AgNbO3/BaxCa1−xHfO3 (x = 0.5) heterostructure on GdScO3(001) by an ML model of a dielectric-dependent hybrid + spin-orbit coupling (remark: this method failed a lab check) → band offset CBM(second layer) − CBM(first layer) 2.61 eV
Sn14Pd16Pt3Rh9 in R3m by ML-r2SCAN → ħω_p 3.08 eV
YIr2–GaN(000-1) interface by ML-r2SCAN → interface energy 1.14 J/m^2
lanthanum tungsten nitride (La2WN4) in P-1 by ML-HSE06 → estimated band gap 2.91 eV
VNi2 on GaP(001) by ML-r2SCAN with HSE06 band edges (remark: this method failed a lab check) → Φ_Bn 1.21 eV
Sr2ZnSbAs in Cmc21 by ML-HSE06 → electronic contribution to the dielectric constant 9.0
AgNbO3/SrZrO3 on KTaO3(001) by an ML model of a dielectric-dependent hybrid + spin-orbit coupling (remark: this method failed a lab check) → band offset CBM(second layer) − CBM(first layer) 2.43 eV
Mo2C(010) on top of InSe(0001) [P6_3/mmc] by ML-r2SCAN+rVV10 with HSE06 band edges (remark: this method failed a lab check) → Φ_Bn 0.39 eV
Bi3SeS2 in P-3m1 by ML-HSE06 → estimated band gap 0.00 eV
NaLiMgSiS4 in Pc by ML-r2SCAN+rVV10 → shear modulus G 14.6 GPa
calcium copper oxide (Ca2CuO3) in Immm by ML-r2SCAN → direction-averaged coefficient of linear thermal expansion (CLTE) at 300 K 12.4 ×10⁻⁶ K⁻¹
amorphous zinc tin titanium oxide (Sn/(Zn+Sn+Ti) = 0.4, Ti/(Zn+Sn+Ti) = 0.18) by ML-r2SCAN+rVV10 (remark: a learned potential made the glass) → per-atom formation energy -2.01 eV per atom